Learned estimates of DFT results (not simulated directly)

Calculations on InAlAs2 (110) contacted by CaGe with ML-DFT-r2SCAN yield an interface energy per unit area of -0.3 J m⁻².

With ML-DFT-r2SCAN, we obtain for In2AsP (110) contacted by Mo3Ge an interface energy per unit area of 1.3 J m⁻².

Calculations on Ge (110) contacted by Nb3Rh with ML-DFT-r2SCAN yield an interface energy per unit area of 0.5 J m⁻².

Calculations on In on F-terminated diamond(001) with ML-DFT-r2SCAN yield an interface energy per unit area of -3.6 J m⁻².

Calculations on InAlAs2 (001) contacted by Ta2AlC with ML-DFT-r2SCAN yield an interface energy per unit area of 0.8 J m⁻².

Calculations on ErS on Ge(111) with ML-DFT-r2SCAN yield an interface energy per unit area of 0.4 J m⁻².

With ML-DFT-r2SCAN, we obtain for Ge (001) contacted by RhBi2 an interface energy per unit area of 0.6 J m⁻².

Calculations on AlGaSb2 (001) contacted by Ti2AlN with ML-DFT-r2SCAN yield an interface energy per unit area of 0.4 J m⁻².

With ML-DFT-r2SCAN, we obtain for Lu5Si3 on Ge(110) an interface energy per unit area of -0.2 J m⁻².

With ML-DFT-r2SCAN, we obtain for GaSb (110) contacted by Hf3Si2 an interface energy per unit area of 1.0 J m⁻².

Calculations on ZnSe (110) contacted by TaPt3 with ML-DFT-r2SCAN yield an interface energy per unit area of 1.4 J m⁻².

Calculations on Cd2SeTe (110) contacted by TaPd2 with ML-DFT-r2SCAN yield an interface energy per unit area of 0.8 J m⁻².

With ML-DFT-r2SCAN, we obtain for ZnO (10-10) contacted by Ta2Si an interface energy per unit area of 0.5 J m⁻².

Calculations on CaAg on Si(001) with ML-DFT-r2SCAN yield an interface energy per unit area of 0.0 J m⁻².

With ML-DFT-r2SCAN, we obtain for ScSe on GaN(10-10) an interface energy per unit area of -0.3 J m⁻².

With ML-DFT-r2SCAN, we obtain for Ni2In on SiGe(110) an interface energy per unit area of -0.3 J m⁻².